Within ML-r2SCAN+rVV10, amorphous SiCNH (atomic ratio Si:C:N:H = 38:20:24:18, 1.769 g/cm3) (remark: a learned potential made the glass) is found to have a Young's modulus (Y) of 90 GPa.

Within ML-r2SCAN+rVV10, amorphous P₀.₈₃Ge₀.₁₃Sb₀.₀₄ (remark: a learned potential made the glass) is found to have a Young's modulus (Y) of 37.5 GPa.

amorphous Se₀.₅Ge₀.₂₁Si₀.₂₁As₀.₀₈ was studied in ML-r2SCAN+rVV10 (remark: a learned potential made the glass), where its Young's modulus (Y) equals 24.1 GPa.

amorphous Ta₀.₇₇Ti₀.₀₉W₀.₀₉Bi₀.₀₅Ox was studied in ML-r2SCAN+rVV10 (remark: a learned potential made the glass), where its Young's modulus (Y) equals 83 GPa.

Within ML-r2SCAN+rVV10, amorphous Te₀.₅Ba₀.₃₁Si₀.₁₉ (remark: a learned potential made the glass) is found to have a Young's modulus (Y) of 23.9 GPa.

amorphous lanthanum yttrium zirconium oxynitride (La₀.₈₇Y₀.₀₉Zr₀.₀₄O₁.₂₄₂N₀.₁₈₆) was studied in ML-r2SCAN+rVV10 (remark: a learned potential made the glass), where its Young's modulus (Y) equals 76 GPa.

Within ML-r2SCAN+rVV10, amorphous Se₀.₅Ge₀.₂₆As₀.₂₄ (remark: a learned potential made the glass) is found to have a Young's modulus (Y) of 20.7 GPa.

amorphous Ge₀.₃₅Sb₀.₂₄Se₀.₂₄S₀.₁₇ was studied in ML-r2SCAN+rVV10 (remark: a learned potential made the glass), where its Young's modulus (Y) equals 31.2 GPa.

Within ML-r2SCAN+rVV10, a-Te-In-Se (14 at.% In and 7 at.% Se, balance Te) (remark: a learned potential made the glass) is found to have a Young's modulus (Y) of 21.1 GPa.

amorphous Mo₀.₆B₀.₂₉Co₀.₁₁ was studied in ML-DFT-r2SCAN (remark: a learned potential made the glass; the modulus is about 15% above a fully relaxed glass's), where its Young's modulus (Y) equals 235 GPa.

Within ML-r2SCAN+rVV10, amorphous Ge₀.₃₉Se₀.₃₄As₀.₂₇ (remark: a learned potential made the glass) is found to have a Young's modulus (Y) of 33.7 GPa.

amorphous aluminum silicon calcium oxynitride (Al₀.₆₅Si₀.₂₆Ca₀.₀₉O₁.₀₇₆N₀.₃₄) was studied in ML-r2SCAN+rVV10 (remark: a learned potential made the glass), where its Young's modulus (Y) equals 145 GPa.

Within ML-r2SCAN+rVV10, amorphous Ba22As19Si2Se57 (remark: a learned potential made the glass) is found to have a Young's modulus (Y) of 22.0 GPa.

amorphous Te₀.₅₄Bi₀.₄₆O₁.₇₇ was studied in ML-r2SCAN+rVV10 (remark: a learned potential made the glass), where its Young's modulus (Y) equals 41.2 GPa.

Within ML-DFT-r2SCAN, amorphous N₀.₅₉Si₀.₂₂Ta₀.₁₉ (remark: a learned potential made the glass; the modulus is about 15% above a fully relaxed glass's) is found to have a Young's modulus (Y) of 180 GPa.

Within ML-r2SCAN+rVV10, amorphous S₀.₅₇Se₀.₂₅Sn₀.₁₈ (remark: a learned potential made the glass) is found to have a Young's modulus (Y) of 15.0 GPa.

amorphous Ca₀.₅₂Al₀.₃₈Y₀.₁ was studied in ML-DFT-r2SCAN (remark: a learned potential made the glass; the modulus is about 15% above a fully relaxed glass's), where its Young's modulus (Y) equals 31.9 GPa.

Within ML-r2SCAN+rVV10, amorphous Zr₀.₄₅Pb₀.₃₁B₀.₂₄O₁.₅₇ (remark: a learned potential made the glass) is found to have a Young's modulus (Y) of 61 GPa.

Within ML-r2SCAN+rVV10, amorphous Ta₀.₈₅Al₀.₁La₀.₀₅Ox (remark: a learned potential made the glass) is found to have a Young's modulus (Y) of 90 GPa.

Within ML-DFT-r2SCAN, amorphous B₀.₉Si₀.₀₆Mo₀.₀₄ (remark: a learned potential made the glass; the modulus is about 15% above a fully relaxed glass's) is found to have a Young's modulus (Y) of 230 GPa.

amorphous Fe₀.₆₇Cu₀.₂₃Al₀.₁ was studied in ML-DFT-r2SCAN (remark: a learned potential made the glass; the modulus is about 15% above a fully relaxed glass's), where its Young's modulus (Y) equals 130 GPa.

Within ML-r2SCAN+rVV10, amorphous Si₀.₈Ge₀.₁₃Ta₀.₀₇Ox (remark: a learned potential made the glass) is found to have a Young's modulus (Y) of 64 GPa.

Within ML-r2SCAN+rVV10, amorphous boron silicon oxynitride (B₀.₆₂Si₀.₃₈O₁.₁₂₇N₀.₃₇₆) (remark: a learned potential made the glass) is found to have a Young's modulus (Y) of 61 GPa.

Within ML-r2SCAN+rVV10, amorphous Sn₀.₅₉Si₀.₃₃Ti₀.₀₈Ox (remark: a learned potential made the glass) is found to have a Young's modulus (Y) of 94 GPa.